Surrogate-model predictions

- La2O2S(01-11) covered by Ni3Sn4(100): ML-estimated r²SCAN+rVV10 (remark: this method failed a lab check: work of separation) work per unit area to separate the interface into two free surfaces 1.42 J/m²